Machine-learning estimates (not first-principles results).

We ran ML-r²SCAN+rVV10 on amorphous In42Al36Si15Sn7 oxide (remark: a learned potential made the glass) and found that its mass density (ρ) is 5.0 g cm⁻³. We ran ML-DFT-r2SCAN on amorphous Co59B34C7 (remark: a learned potential made the glass) and found that its mass density (ρ) is 7.7 g cm⁻³. When amorphous Al45Si41Y14 oxide is calculated with ML-r²SCAN+rVV10 (remark: a learned potential made the glass), the mass density (ρ) is 3.1 g cm⁻³. When amorphous Mo86Ge7P7 oxide is calculated with ML-r²SCAN+rVV10 (remark: a learned potential made the glass), the mass density (ρ) is 4.4 g cm⁻³.